According to ML-HSE06 + SOC, In0.25Ga0.75As0.75Sb0.25/In0.8125Al0.1875As0.375P0.625 on AlP(001) (remark: this method failed a lab check) has an electron barrier from the first layer into the second of 0.0 eV. According to ML-r²SCAN, Sr2Sn7O16 (#148) has a mean electron mass of 0.3 m_e. At the ML-DFT-LDA level, AlV11N12 (#155) shows a shear modulus of 249 GPa. According to ML-RPBE, Ca3Cu2Sn3(111) surface (#12) has an adsorption energy of H by RPBE of -0.2 eV. According to ML-GGA-PBEsol, BaPtPb(100) surface (#62) has a work function of 2.3 eV. According to ML-RPBE, Ba3PtAg2(111) surface (#10) has an adsorption energy of OH by RPBE of -1.4 eV. According to ML-r²SCAN with hybrid band edges, a-Zr0.9Si0.1O2/SiGe (remark: a learned potential made the glass; this method failed a lab check) has an electron barrier of 1.6 eV. At the ML-r²SCAN level, Li2La2HfPdO8 (#156) shows an energy of formation of -2.7 eV/atom.